# Approximate values from a learned model for real and hypothetical materials

crystal & space group & system & functional & remark & result \\
\hline
Ga3AlAs4 & P-43m & Fe on Ga's site & ML-r²SCAN with HSE06 band edges & further charges may be stable & acceptor level (0/−1) above E$_v$ 0.71 eV \\
Ga$_2$BeGeN$_4$ & P-42m & - & ML-r2SCAN meta-GGA & - & predicted bandgap 2.84 eV \\